Estimated by a model fitted to DFT

GeO2 (space group P3121), Cr migration by the interstitial mechanism, α-quartz, charge 0
functional: ML-HSE06 hybrid DFT
migration barrier: 0.98 eV

wurtzite GaN, W_i diffusion, neutral
functional: ML-r2SCAN meta-GGA
migration barrier: 2.19 eV

zinc-blende GaSb, Co_i diffusion, neutral
functional: ML-predicted HSE06 hybrid DFT
migration barrier: 0.25 eV

rock-salt TiC, V_Ti-mediated P_Ti diffusion
functional: ML-predicted r2SCAN meta-GGA
migration barrier: 4.67 eV